Estimated by a model fitted to DFT

- C2/m Nb₆C₅(021)/P4mm barium titanate (110): surrogate r2SCAN+rVV10 (remark: this method failed a lab check: work of separation) ideal work of separation (W_sep) 1.86 J/m^2
- R-3m Ti₈C₅(01-12)/P4/mmm TiAlN₂(110) [rock salt (100)]: surrogate r2SCAN+rVV10 ideal work of separation (W_sep) 4.29 J/m^2
- Fd-3m SrPd₂(111)/Fm-3m iridium(111): surrogate r2SCAN+rVV10 ideal work of separation (W_sep) 3.01 J/m^2
- Pm-3m VIr₃(111)/P4/mmm MnIr(101): surrogate r2SCAN+rVV10 ideal work of separation (W_sep) 5.63 J/m^2
- P4₁32 Ta₃Al₂C(100)/Fd-3m gadolinium titanate (100): surrogate r2SCAN+rVV10 (remark: this method failed a lab check: work of separation) ideal work of separation (W_sep) 2.23 J/m^2
- aluminum(001) on top of Ti-terminated 211 MAX-structured Ti₂AlC(0001): surrogate r2SCAN+rVV10 (remark: this method has passed no lab check, and failed one on pairs that react) separation work 4.08 J/m^2
- P6₃/mmc vanadium aluminum carbide (0001)/Fm-3m barium fluoride (111): surrogate r2SCAN+rVV10 (remark: this method failed a lab check: work of separation) ideal work of separation (W_sep) 0.77 J/m^2
- P6₃/mmc lanthanum(0001)/Cmcm titanium disilicide (010): surrogate r2SCAN+rVV10 ideal work of separation (W_sep) 3.14 J/m^2